BiAsO4 [I-4, tetragonal] by ML-HSE06 → electronic permittivity 3.83
SrPdSnSe2S2 [P4/nbm, tetragonal], V_S× center, in the sulfur-rich limit by ML-r2SCAN → defect formation energy 1.80 eV
Rb2CuNbGa4 [C2] by ML-r²SCAN+rVV10 → estimated band gap 0.00 eV
melt-quenched amorphous Si31.7Sc3.5O57N7.8 by ML-r2SCAN (remark: a learned potential made the glass) → estimated gap with tail states 3.72 eV
Fd-3m Si(110) on I-42d CdSnP2(110) by ML-r²SCAN+rVV10 with HSE06 band edges → valence offset (film less substrate) 0.31 eV
MgSiO2(CO3) [Pc, monoclinic] by ML-r²SCAN and r²SCAN+rVV10 → electronic permittivity 2.44
Al0.75Ga0.25As0.375Sb0.625/ZnS1−xTex (x = 0.75) heterostructure on In0.25Al0.75As(001) by ML-HSE06 + spin-orbit coupling (remark: this method failed a lab check) → hole barrier from the first layer into the second 0.51 eV
Sr5Ca10Sn6P18(100) surface [P-1, triclinic], from the bulk band edges by ML-r²SCAN+rVV10 → ionization potential 3.89 eV
Zn2Ga2S5 [C2, monoclinic] by ML-r²SCAN+rVV10 → hole mass 0.99 m_e
Sr12Pd5In [Immm, orthorhombic] by ML-r2SCAN → estimated band gap 0.00 eV
ErPdGa [P-62m, hexagonal] by ML-r2SCAN → shear modulus 34.0 GPa
Sr on amorphous HfSiO4 by ML-r2SCAN (remark: a learned potential made the glass; this method failed a lab check) → effective work function 3.63 eV
In0.375Ga0.625As0.375P0.625/InxAl1−xP (x = 0.875) heterostructure on InP(001) by ML-HSE06 + spin-orbit coupling (remark: this method failed a lab check) → hole barrier from the first layer into the second 0.39 eV
Ca2MoO4(001) surface [Pbca, orthorhombic], from the bulk band edges by ML-r²SCAN+U → ionization potential 2.75 eV
rock-salt NaI (100) on a c-BN (110) substrate by ML-r²SCAN+rVV10 with HSE06 band edges → valence offset (film less substrate) 1.77 eV
Os (0001) on top of ScN (001) (rock salt type) by ML-r²SCAN+rVV10 (remark: this method failed a lab check) → work of separation 2.07 J/m²
Ba6Sc2Ti2Mn5O20 [Cmm2, orthorhombic] by ML-r²SCAN+U → static permittivity 25.0
Cu2InAlS4 [I-4, tetragonal], vanadium substitutional on Cu by ML-r²SCAN with HSE06 band edges (remark: further charges may be stable) → transition level above valence band (+1/0) 1.89 eV
tin in gold at 900 K by ML-r2SCAN → free energy of segregation to grain boundaries -0.31 eV
tetragonal CuAu (001)/cubic HfPdSn (110) stack by ML-r²SCAN+rVV10 with HSE06 band edges (remark: this method failed a lab check) → electron barrier 0.27 eV
TiGaSe2 [P-421m, tetragonal] by ML-r2SCAN → energy of formation -0.88 eV per atom
VTe2 contact to GaSe monolayer by ML-r²SCAN+rVV10 with HSE06 band edges (remark: this method failed a lab check) → electron barrier 1.42 eV
tetragonal PtS (001) on an orthorhombic SrBi2Ta2O9 (100) substrate by ML-r²SCAN+rVV10 with HSE06 band edges → valence offset (film less substrate) 2.32 eV
Zn2Si5O12 [C2/m, monoclinic], temperature: 300 by ML-r2SCAN → mean lattice thermal conductivity with one isotope of each element at 300 K by the Boltzmann equation in r2SCAN 3.06 W/(m K)
a-Ge28Si21Sb15Te36 by ML-r2SCAN (remark: a learned potential made the glass) → static dielectric constant 22.2
a-Zr0.8La0.2O1.9 on GaN by ML-r²SCAN with hybrid band edges (remark: a learned potential made the glass; this method failed a lab check) → electron barrier 1.47 eV
β-(AlxGa1−x)2O3 (x = 0.375)/β-Al0.5In0.25Ga1.25O3 heterostructure on β-Al1.5Ga0.5O3(−201) by an ML model of a dielectric-dependent hybrid + spin-orbit coupling (remark: this method failed a lab check) → hole barrier from the first layer into the second -0.35 eV
a-HfO2/ZnAg interface by ML-r2SCAN (remark: a learned potential made the glass; this method failed a lab check) → effective work function 3.85 eV
W5P6 [P63/mcm], (10-11) surface by ML-r2SCAN → work function 4.78 eV
Sr2GeO4 [P21/c, monoclinic], Ge–Sr exchange defect, charge: 0 by ML-r2SCAN → energy to exchange two nearby atoms 6.15 eV
Li2CeP2 [P-3m1, trigonal] by ML-r2SCAN → hole mass 1.45 m_e
B2H14C17S2O8 [P1, triclinic] by ML-r²SCAN+rVV10 → hole mass 6.6 m_e